Rough figures, taken from calculations and perturbed at random.

The value we adopt for the approximate DFT (r2SCAN) 3D migration energy barrier E<sub>m</sub> of the palladium–vacancy pair moving on the nickel sublattice in Ni is about 1.5 eV.
Within approximate PBE0, the transition level ε(3+/5+) measured from the VBM for C on O's site next to Fe on Ga's site in β-Ga2O3 (C2/m) (remark: the host may rearrange around C_O–Fe_Ga(+5); C_O–Fe_Ga(+5) may not be converged) comes to about 2.33 eV.
Entry for the ZrNI/In2Se3-up vdW heterojunction (remark: unreliable, as it has next to no gap): approximate r²SCAN+rVV10 with HSE06 band edges conduction band lineup (ZrNI measured from In<sub>2</sub>Se<sub>3</sub>-up) = about 0.18 eV.
The metastable transition level ε(4+/5+) measured from the VBM for Sr<sub>La</sub>–N<sub>O</sub> in A-type La<sub>2</sub>O<sub>3</sub> (remark: the host may rearrange around N_O–Sr_La(+4); N_O–Sr_La(+4) may not be converged), according to approximate hybrid DFT (HSE06), is 0.57 eV.
The E(solute at interface) − E(solute in bulk Si<sub>0.5</sub>Ge<sub>0.5</sub>) that approximate DFT (r2SCAN) assigns to Ga substituting for Ge or Si at the Si<sub>0.5</sub>Ge<sub>0.5</sub>/Si(110) heterointerface (1.19×10¹⁴/cm²) (remark: the alloy is an ordered stand-in) is 0.08 eV.
The short answer is that the approximate r²SCAN+rVV10 with HSE06 band edges n-type SBH for the NdSe(100)/HgCdTe<sub>2</sub>(001) [zincblende (100)] contact (remark: this method failed a lab check: a barrier's change between two metals on one substrate; 4f levels left out) is about -0.7 eV.
